# Predictions of a model fitted to DFT for known or invented materials (not simulated directly)

TiNbCrC (P21) by ML-r²SCAN -> volumetric mass density 6.44 g/cc